Estimates for ideal, clean interfaces

| Crystal | Method | Remark | Work of separation [J m-2] |
|---|---|---|---|
| PbSe (110)/Rb<sub>3</sub>AuO (110) | ML-r2SCAN+rVV10 | - | 0.8 |
| Ti (10-11)/MgB<sub>2</sub> (10-11) | ML-r2SCAN+rVV10 | - | 4.01 |
| Pm-3m CsPbBr3(100) on Pm-3m BaZrO3(100) | ML-r2SCAN+rVV10 | - | 1.05 |
| Pmmn Cu3Sn(100) on P-6m2 WC(10-10) | ML-r2SCAN+rVV10 | - | 2.94 |
| ScPd<sub>3</sub> (111)/SrTl (100) | ML-r2SCAN+rVV10 | - | 2.19 |
| PbF<sub>2</sub> (110)/Cu<sub>2</sub>O (111) | ML-r2SCAN+rVV10 | - | 0.76 |
| Ta<sub>6</sub>S (100)/SiC (110) (F-43m) | ML-r2SCAN+rVV10 | this method failed a lab check: work of separation | 3.45 |
| Sc (0001) in contact with orthorhombic perovskite-type LaScO<sub>3</sub> (100) | ML-r2SCAN+rVV10 | this method failed a lab check: a work of adhesion's change between two substrates | 2.18 |
| TiSi (110)/V<sub>8</sub>N (110) | ML-r2SCAN+rVV10 | - | 4.32 |
| Lu (10-11)/ZnSiO<sub>3</sub> (110) | ML-r2SCAN+rVV10 | this method failed a lab check: work of separation | 2.91 |
| LaH<sub>2</sub> (111)/Cr<sub>2</sub>AlC (0001) | ML-r2SCAN+rVV10 | - | 2.34 |
| Ti (10-10)/LiCl (100) | ML-r2SCAN+rVV10 | this method failed a lab check: work of separation | 0.78 |
| MgB<sub>4</sub> (100)/GaSb (111)B | ML-r2SCAN+rVV10 | - | 1.14 |
| Pa-3 PdAs2(111) on P63/mcm Y5Ge3(0001) | ML-r2SCAN+rVV10 | - | 2.96 |
| ZrS (001)/HfO<sub>2</sub> (010) (Pbca) | ML-r2SCAN+rVV10 | this method failed a lab check: work of separation | 1.85 |
| ScSi (010)/TiO<sub>2</sub> (112) (I4<sub>1</sub>/amd) | ML-r2SCAN+rVV10 | this method failed a lab check: work of separation | 1.87 |
| Pd (111) in contact with CuAl2-type Ta<sub>2</sub>Si (112) | ML-r2SCAN+rVV10 | this method has passed no lab check, and failed one on pairs that react | 4.54 |
| Pm-3m ScPt3(111) on Cmcm CrB(010) | ML-r2SCAN+rVV10 | - | 4.18 |
| P-3m1 Ni2In3(10-10) on Pm-3m AuZn(111) | ML-r2SCAN+rVV10 | - | 2.4 |
| P4/mmm NbRu(111) on P4/mmm Ba2Nb5O9(001) | ML-r2SCAN+rVV10 | - | 2.72 |
| YbIn (110)/Nb (110) | ML-r2SCAN+rVV10 | - | 2.74 |
| Ti<sub>2</sub>O (10-10)/LaNbO<sub>4</sub> (010) | ML-r2SCAN+rVV10 | this method failed a lab check: work of separation | 2.25 |
| P6222 NbGe2(10-11) on Pcca BiGaO3(001) | ML-r2SCAN+rVV10 | this method failed a lab check: work of separation | 1.22 |
| Pm-3m SrTl(110) on I4/mmm K2MgH4(001) | ML-r2SCAN+rVV10 | this method failed a lab check: work of separation | 0.37 |
| FeNi (100)/V<sub>2</sub>O<sub>5</sub> (001) | ML-r2SCAN+rVV10 | this method failed a lab check: work of separation | 2.72 |
| YbHg (111)/RuB<sub>2</sub> (100) | ML-r2SCAN+rVV10 | - | 2.44 |
| SrPd<sub>5</sub> (0001)/LiF (100) | ML-r2SCAN+rVV10 | this method failed a lab check: work of separation | 0.49 |
| Pm-3m LaPb3(110) on Fm-3m TiN(100) | ML-r2SCAN+rVV10 | - | 0.98 |
| RuAl (110)/Ti<sub>2</sub>GaC (0001) | ML-r2SCAN+rVV10 | - | 5.11 |
| GdTaO<sub>4</sub> (001)/HfO<sub>2</sub> (010) (Pbca) | ML-r2SCAN+rVV10 | - | 3.05 |
| Nb<sub>5</sub>Te<sub>4</sub> (100)/Bi<sub>2</sub>GeO<sub>5</sub> (100) | ML-r2SCAN+rVV10 | this method failed a lab check: work of separation | 0.32 |
| P63/mmc WS2(0001) on P63/mmc SrCuAs(11-20) | ML-r2SCAN+rVV10 | - | 0.52 |